compound  method  E_c − E_F at the interface [eV]
In(101) on LaOCl(001) (matlockite structure)  ML-r2SCAN+rVV10 with HSE06 band edges  1.45
antimony(0001) coating on BaO-terminated barium stannate (001) (cubic perovskite type)  ML-r2SCAN+rVV10 with HSE06 band edges  0.62
lithium(110) coating on lithium metasilicate (100) (lithium metasilicate type)  ML-r2SCAN+rVV10 with HSE06 band edges  1.36
Ir(001) on NaCl(110) (rock salt structure)  ML-r2SCAN+rVV10 with HSE06 band edges  2.85
NiAl(110) on MgTiO3(10−14) (ilmenite structure)  ML-r2SCAN+rVV10 with HSE06 band edges  1.00
tin(100) coating on sodium tantalate (120) (orthorhombic perovskite type)  ML-r2SCAN+rVV10 with HSE06 band edges  -0.07
indium(101) coating on yttrium orthosilicate (001) (X2 oxyorthosilicate type)  ML-r2SCAN+rVV10 with HSE06 band edges  2.80
osmium(0001) coating on yttrium orthosilicate (−111) (X2 oxyorthosilicate type)  ML-r2SCAN+rVV10 with HSE06 band edges  3.27
Ti(0001) on YAlO3(001) (orthorhombic perovskite structure)  ML-r2SCAN+rVV10 with HSE06 band edges  2.54
platinum(001) coating on ZrO2-terminated barium zirconate (001) (cubic perovskite type)  ML-r2SCAN+rVV10 with HSE06 band edges  2.36
niobium(110) coating on calcium molybdate (112) (scheelite type)  ML-r2SCAN+rVV10 with HSE06 band edges  0.57
gallium(010) coating on yttrium orthoaluminate (100) (orthorhombic perovskite type)  ML-r2SCAN+rVV10 with HSE06 band edges  3.08